Machine-learning estimates, not calculations

## Cr (110) coating on Ti-terminated 211 MAX-type Ti₂SnC (0001)
ML-r2SCAN+rVV10 results
remark: this method has passed no lab check, and failed one on pairs that react
work of separation: 4.47 J/m2

## CsS (101)/InAs (110)
ML-r2SCAN+rVV10 results
work of separation: 0.48 J/m2

## GaSb (110)/cubic LaAlO₃ (110)
ML-r2SCAN+rVV10 results
work of separation: 0.58 J/m2

## C2/m CuNbO3(110) on P212121 BeO2H2(001)
ML-r2SCAN+rVV10 results
work of separation: 1.44 J/m2

## Re (101̄1)/Ag (110)
ML-r2SCAN+rVV10 results
work of separation: 3.04 J/m2

## Ag (111)/Cu (100)
ML-r2SCAN+rVV10 results
work of separation: 2.79 J/m2

## La (111) coating on molybdenum disilicide-type WSi₂ (110)
ML-r2SCAN+rVV10 results
remark: this method has passed no lab check, and failed one on pairs that react
work of separation: 2.85 J/m2

## PtTe₂ (0001)/LaRh (010)
ML-r2SCAN+rVV10 results
work of separation: 1.3 J/m2